compound; functional; remark; gravimetric density [g/cm3]
amorphous Ti71Ni18Zr11 oxide; ML-r²SCAN+rVV10; a learned potential made the glass; 4.36
melt-quenched amorphous Bi0.32Hf0.25Nb0.23Y0.2Ox; ML-r²SCAN+rVV10; a learned potential made the glass; 7.27
melt-quenched amorphous titanium germanium tellurium oxide (Ge/(Ti+Ge+Te) = 0.31, Te/(Ti+Ge+Te) = 0.3); ML-r²SCAN+rVV10; a learned potential made the glass; 4.46
melt-quenched amorphous Si0.56Al0.35Mg0.09Ox; ML-r²SCAN+rVV10; a learned potential made the glass; 2.54
melt-quenched amorphous Ge–As–Te–Se (38 at.% Ge, 7 at.% As, 23 at.% Te and 32 at.% Se); ML-r²SCAN+rVV10; a learned potential made the glass; 4.89
melt-quenched amorphous Hf0.53Pb0.47Ox; ML-r²SCAN+rVV10; a learned potential made the glass; 8.80
amorphous Fe80B16Ni4; ML-DFT (r2SCAN); a learned potential made the glass; 7.47
amorphous Sb71Al29 oxynitride with 51% N; ML-r²SCAN+rVV10; a learned potential made the glass; 5.37
amorphous Sc84Al16 oxynitride with 92% N; ML-r²SCAN+rVV10; a learned potential made the glass; 3.68
amorphous Hf49B30P21 oxide; ML-r²SCAN+rVV10; a learned potential made the glass; 5.65
amorphous Al47Mo46Lu7 oxide; ML-r²SCAN+rVV10; a learned potential made the glass; 4.62
melt-quenched amorphous Al-La-O-N (cation ratio Al:La = 67:33, N/(N+O) = 0.05); ML-r²SCAN+rVV10; a learned potential made the glass; 4.42